Crystal, Space group, Theory, Result
ordered SrNi2As1.5P0.5, "P-4m2, No. 115", ML-r²SCAN, maximum plasma frequency 4.42 eV
Sr5Sm8Ni4O21, "I4/m, No. 87", ML-r2SCAN+U shifted to the HSE06 gap, Abbe value 33.3